Estimated by a model fitted to DFT

{"compound": "wurtzite ZnO", "system": "complex of the Ag-on-Zn substitution and Ti occupying one Zn site at nearest-neighbour separation", "method": "ML-estimated HSE06", "energy gain upon Ag_Zn(-1) + Ti_Zn(+2) → Ag_Zn–Ti_Zn(+1) [eV]": 1.11}
{"compound": "tetragonal ZrO2", "system": "Ge interstitial [0]", "method": "ML-predicted r2SCAN", "migration enthalpy [eV]": 1.27}
{"compound": "alpha-quartz SiO2", "space_group": "P3221", "system": "Na at a site normally held by Si with the C-on-Si substitution as its nearest neighbour", "method": "estimated HSE06", "pair binding energy at total charge -3 [eV]": 1.12}
{"compound": "Si-I", "system": "Ag substituting for Si with the Pd-on-Si substitution as its nearest neighbour", "method": "estimated HSE06", "charge-neutral pair binding energy [eV]": 1.58}
{"compound": "CuAu-I ordered InGaAs2", "space_group": "P-4m2", "system": "single Hf atom replacing Ga immediately neighbouring the Zr-on-In substitution, an ordered alloy", "method": "ML-HSE06", "binding energy (positive if they attract) (Hf_Ga(+1) + Zr_In(+1) → Hf_Ga–Zr_In(+2)) [eV]": -0.21}
{"compound": "beta-Si3N4", "space_group": "P63/m", "system": "complex of Sb replacing a Si atom and Sr in place of one Si atom", "method": "surrogate HSE06", "remark": "shallow levels aren't counted", "+2/+1 ionization level above the VBM [eV]": 0.1}
{"compound": "rock-salt MgO", "system": "interstitial N directly beside the H interstitial", "method": "ML-predicted HSE06", "binding energy for E_F pinned at the conduction band's bottom [eV]": 0.07}
{"compound": "Hf0.5Zr0.5O2 in hafnia's polar orthorhombic form, with Hf and Zr in alternate (001) planes", "system": "Cd at a site normally held by Hf and Sr occupying one Hf site on neighbouring sites", "method": "estimated HSE06", "remark": "shallow levels aren't counted", "+1/0 level, VBM-referenced [eV]": 0.6}
{"compound": "zinc-blende SiGe", "system": "C-on-Ge substitution as a nearest neighbour of interstitial C, an ordered alloy", "method": "ML-HSE06", "pair binding energy at total charge 0 [eV]": 1.43}
{"compound": "α-Al2O3", "system": "F atom occupying an O site next to Fe substituting for Al", "method": "estimated HSE06", "remark": "shallow levels aren't counted", "transition level for 0/-1 relative to the VBM [eV]": 6.82}
{"compound": "wurtzite AlN", "system": "single Cl atom replacing N with the N_i defect as its nearest neighbour", "method": "ML-estimated HSE06", "remark": "shallow levels aren't counted", "transition level above valence band (+1/-1) [eV]": 4}
{"compound": "rutile SnO2", "space_group": "P42/mnm", "system": "complex of an Y atom occupying a Sn site and a Cl atom at an interstitial site", "method": "estimated HSE06", "remark": "shallow levels aren't counted", "+2/+1 level relative to the VBM [eV]": 0.3}
{"compound": "diamond", "system": "Ga in interstitial configuration carrying total charge -1", "method": "ML-predicted HSE06", "energy barrier for diffusion (excluding formation) [eV]": 4.4}
{"compound": "anatase TiO2", "system": "nearest-neighbor pair of tungsten on the titanium site and a Sr_Ti substitution", "method": "ML-estimated HSE06", "binding energy (positive if they attract) (Sr_Ti(-2) + W_Ti(+1) → Sr_Ti–W_Ti(-1)) [eV]": 0.21}
{"compound": "hexagonal La2O3", "system": "Fe_i-K_i complex", "method": "ML-HSE06", "binding energy associated with Fe_i(+1) + K_i(+1) → Fe_i–K_i(+2) [eV]": -0.01}
{"compound": "sphalerite-type CdTe", "system": "Mo on Cd's site next to Ti on Cd's site", "method": "estimated HSE06", "binding energy for all-neutral constituents [eV]": 0.18}
{"compound": "zinc-blende InP", "system": "Mg on In's site next to Sr on In's site", "method": "ML-predicted HSE06", "defect-pair binding energy for Mg_In(-1) + Sr_In(+1) → Mg_In–Sr_In(0) [eV]": 0.44}
{"compound": "CaF2", "space_group": "Fm-3m", "system": "Br interstitial, q = +1, fluorite-type", "method": "ML-estimated HSE06", "diffusion barrier [eV]": 1.18}
{"compound": "cubic BN", "system": "Lu interstitial with charge +3", "method": "ML-estimated HSE06", "migration barrier [eV]": 2.94}
{"compound": "bulk 2H-WS2", "system": "1NN complex of a single Hf atom replacing W with the F_S substitutional defect", "method": "estimated HSE06", "binding energy (positive if they attract) (F_S(+1) + Hf_W(-2) → F_S–Hf_W(-1)) [eV]": 1.86}
{"compound": "zincblende GaP", "space_group": "F-43m", "system": "pair made of As incorporated on the P sublattice and the vanadium interstitial", "method": "ML-estimated DFT-HSE06", "pairing energy for (As_P–vanadium_i)⁰ from As_P⁰ + vanadium_i⁰ (positive means attraction) [eV]": 0.21}
{"compound": "zinc-blende GaAs", "space_group": "F-43m", "system": "V_As defect and Al substituting for Ga side by side", "method": "surrogate HSE06", "pair binding energy (Al_Ga(0) + v_As(-1) → Al_Ga–v_As(-1)) [eV]": 0.11}
{"compound": "4H-SiC", "space_group": "P63mc", "system": "one Ga atom in place of a host C atom immediately neighbouring the C_Si substitutional defect", "method": "surrogate HSE06", "pair binding energy (C_Si(0) + Ga_C(0) → C_Si–Ga_C(0)) [eV]": 1.89}
{"compound": "CoSi2", "space_group": "Fm-3m", "system": "arsenic hopping via vacancies, fluorite-type, on Co's site, paired with a vacancy of Co", "method": "ML-r2SCAN", "kinetic barrier to long-range diffusion [eV]": 2.86}
{"compound": "monoclinic HfO2", "space_group": "P21/c", "system": "lithium replacing a hafnium atom paired with an Y_Hf substitution", "method": "ML-predicted HSE06", "remark": "shallow levels aren't counted", "E(0/-1) − E_VBM [eV]": 1.09}
{"compound": "tetragonal SrTiO3", "system": "P_O-Zn_Sr complex", "method": "estimated HSE06", "remark": "shallow levels aren't counted", "transition level below conduction band (+3/+1) [eV]": 1.3}
{"compound": "rhombohedral LaAlO3", "system": "nearest-neighbour pair of a single Na atom replacing Al and the Li_i defect", "method": "ML-estimated HSE06", "pair binding energy at total charge +2 [eV]": 0.26}
{"compound": "fluorite CeO2", "system": "complex of tellurium in place of one oxygen atom and interstitial nickel", "method": "ML-predicted HSE06", "association energy for Te_O(+4) + Ni_i(+2) → Te_O–Ni_i(+6) [eV]": -0.54}
{"compound": "Y2O3", "space_group": "Ia-3", "system": "vacancy-mediated selenium diffusion, bixbyite, on O's site, paired with a vacancy of O, charge 0", "method": "ML-HSE06", "migration enthalpy [eV]": 2.64}
{"compound": "Au", "system": "substitutional Co on the Au sublattice diffusing with a Au vacancy, fcc", "method": "surrogate r2SCAN", "activation energy for migration [eV]": 0.65}
{"compound": "hexagonal GeO2", "system": "nearest-neighbour pair of the Ag-on-Ge substitution and N on the O sublattice", "method": "surrogate HSE06", "binding energy (positive if they attract) (Ag_Ge(0) + N_O(0) → Ag_Ge–N_O(0)) [eV]": 2.92}
{"compound": "2H-WSe2", "system": "P on the Se sublattice and the S-on-Se substitution side by side", "method": "surrogate HSE06", "remark": "shallow levels aren't counted", "ε(0/-1) measured down from the conduction band edge [eV]": 1.33}